Estimates, from a fitted model

ML-estimated bandgap [electron volts]
Ba2NaCu3O5 (C2/m): 1.0
Ge0.14Sn0.86O2: 3.8
CdAg2SnSe3S: 1.3
BaLi4SnH2S6: 2.9
Cd0.87Rh0.13O: 1.9
In4Se7Sn: 1.8
Sr0.9955Sm0.003Ge0.92Si0.08O3 (Pm-3m): 3.1
Sn0.96In0.04Se2: 1.1
InN0.89As0.11: 0.66
EuEr2Te4: 1.2
Hg1.2Ni0.8O: 1.0
BaRb2ZrS4: 3.3
Ti3AlAgSe8: 0.43
Tl2AlGaO4: 3.3
KYbSiO4: 4.3
LaSe3B: 2.1
Tl3BiO4: 1.8
Nb2Ag3CuTe12: 0.57
Sr3F3BiSe3: 1.4
InBi2Te4F: 0.46
Zn0.98Mg0.02S: 3.7
RbNa2AlO3: 4.6
CsDyHgTe3: 1.7
LiGa0.5Au0.5O2: 2.5
Te0.03PbSe0.97: 0.20
Sr2TaWO6: 1.1
BaMnPt2O6: 1.3
SrZn0.1Mg0.9Ge2O6: 5.2
Cs0.7Cu0.3Sb2S4: 1.3
Bi0.08Y0.92CoO3: 1.3
Cu0.42Bi2Se2.9S0.1: 0.63
Cr0.95V0.05Gd2AgSe4: 1.1